Crystal; Symmetry; Method; low-frequency dielectric constant
Bi3O2F5; Pnma, #62; ML-r2SCAN; 36.5
CrMo2O9; P-1, #2; ML-r2SCANh; 12.8